Estimates for ideal, clean interfaces

{"compound": "tetragonal BaTiO3(110)/K2PdCl6(110) stack", "method": "surrogate r2SCAN+rVV10", "work of separation per unit area [J m-2]": 0.47}
{"compound": "Ta2B(001)/VN(100) stack", "method": "surrogate r2SCAN+rVV10", "work of separation per unit area [J m-2]": 4.14}
{"compound": "Al(100)/RuAs2(101) stack", "method": "surrogate r2SCAN+rVV10", "remark": "this method failed a lab check: work of separation", "work of separation per unit area [J m-2]": 2.32}
{"compound": "Ti(10-11)/LaNi2(110) stack", "method": "surrogate r2SCAN+rVV10", "work of separation per unit area [J m-2]": 3.58}
{"compound": "P6422 TaSi2(10-10) on Pm-3m LaAlO3(110)", "method": "surrogate r2SCAN+rVV10", "remark": "this method failed a lab check: work of separation", "work of separation per unit area [J m-2]": 2.03}
{"compound": "TiRu(110)/CoSb3(110) stack", "method": "surrogate r2SCAN+rVV10", "remark": "this method failed a lab check: work of separation", "work of separation per unit area [J m-2]": 2.98}
{"compound": "K(110)/SiC(110) (zinc blende type) interface", "method": "surrogate r2SCAN+rVV10", "remark": "this method failed its lab check", "interface separation energy [J m-2]": 1.03}
{"compound": "Bi2TeO6(010)/Gd3NbO7(010) stack", "method": "surrogate r2SCAN+rVV10", "work of separation per unit area [J m-2]": 1.86}
{"compound": "Pnma PdGe(011) on Cc Ga2S3(010)", "method": "surrogate r2SCAN+rVV10", "remark": "this method failed a lab check: work of separation", "work of separation per unit area [J m-2]": 0.74}
{"compound": "I4/mcm Fe2B(101) on I4/mcm Zr2Si(101)", "method": "surrogate r2SCAN+rVV10", "work of separation per unit area [J m-2]": 3.61}
{"compound": "WTe2(001)/HoTl(100) stack", "method": "surrogate r2SCAN+rVV10", "work of separation per unit area [J m-2]": 1.58}
{"compound": "SrGa4(101)/SrN6(011) stack", "method": "surrogate r2SCAN+rVV10", "remark": "this method failed a lab check: work of separation", "work of separation per unit area [J m-2]": 0.67}
{"compound": "ScSb(100)/AuZn(110) stack", "method": "surrogate r2SCAN+rVV10", "work of separation per unit area [J m-2]": 1.31}
{"compound": "Rh(100)/Ti5Si3(0001) stack", "method": "surrogate r2SCAN+rVV10", "work of separation per unit area [J m-2]": 5.28}
{"compound": "BaSiF6(11-20)/hexagonal GaN(10-10) stack", "method": "surrogate r2SCAN+rVV10", "work of separation per unit area [J m-2]": 0.51}
{"compound": "P63/mmc V2GaC(0001) on C2/m Ga4GeO8(20-1)", "method": "surrogate r2SCAN+rVV10", "remark": "this method failed a lab check: work of separation", "work of separation per unit area [J m-2]": 1.8}
{"compound": "Fm-3m RbH(100) on P4/nmm PrOI(001)", "method": "surrogate r2SCAN+rVV10", "work of separation per unit area [J m-2]": 0.15}
{"compound": "Im-3m Nb(100) on Fm-3m CaS(100)", "method": "surrogate r2SCAN+rVV10", "remark": "this method failed a lab check: work of separation", "work of separation per unit area [J m-2]": 1.17}
{"compound": "P213 RhSi(110) on R-3m CuInO2(01-12)", "method": "surrogate r2SCAN+rVV10", "remark": "this method failed a lab check: work of separation", "work of separation per unit area [J m-2]": 1.46}
{"compound": "Zr2Ni(110)/Pd3S(001) stack", "method": "surrogate r2SCAN+rVV10", "work of separation per unit area [J m-2]": 4.52}
{"compound": "PtCoO2(0001)/Pt(110) stack", "method": "surrogate r2SCAN+rVV10", "work of separation per unit area [J m-2]": 4.88}
{"compound": "Hf(10-10)/Pd(100) stack", "method": "surrogate r2SCAN+rVV10", "work of separation per unit area [J m-2]": 5.62}
{"compound": "Ti2C(100)/NbAu2(11-20) stack", "method": "surrogate r2SCAN+rVV10", "work of separation per unit area [J m-2]": 3.39}
{"compound": "Ba5Ta4O15(0001)/Rb2Se(111) stack", "method": "surrogate r2SCAN+rVV10", "work of separation per unit area [J m-2]": 0.91}